ML estimates (not first-principles results):

[ML-r2SCAN] Co7SbAs2 (space group I4/mmm, No. 139): magnetic moment per atom = 0.620 μ_B/atom
[ML-r2SCAN with HSE06 band edges] AlGaN2(000-1)–RuGa interface (remark: this method failed a lab check): φBp = 1.78 eV
[ML-r2SCAN] YScPt2 (space group P21/m): reflectance at 550 nm = 48.8 %
[ML-r2SCAN+rVV10] P3221 SiO2(10-10) on Fm-3m BrH(100): shortest distance across the interface = 1.73 angstrom
[ML-r2SCAN] TiMn2Rh (space group Fm-3m, No. 225): Q_LSP (−ε′/ε″) at 633 nm = 0.05
[ML-r2SCAN] Ba2CuIrO6 (space group P-1, No. 2): elastic modulus c12 = 80 GPa
[ML-r2SCAN] BaAl5Co6Rh (space group I4mm, No. 107): maximum Drude plasma frequency = 3.07 eV
[ML-r2SCAN] Sr7CaTa6Pt2O21 (space group P4/mmm, No. 123): V/N = 13.9 Å³ per atom
[ML-r2SCAN+rVV10] GdTeBr (space group Pmmn, No. 59): estimated lowest direct bandgap including spin-orbit interaction = 1.43 eV
[ML-r2SCAN] Sc3Si3Sb4Ir5Pt2 (space group Cmmm, No. 65): calculated density = 11.0 g/cc
[ML-r2SCAN + spin-orbit coupling] C12Cs11ClTe4S (space group P-1, No. 2): k-linear spin-splitting coefficient of the valence band = 0.0000 eV Å
[ML-r2SCAN+rVV10] CaLuN (space group P4/nmm): Q_LSP (−ε′/ε″) at 633 nm = 0.21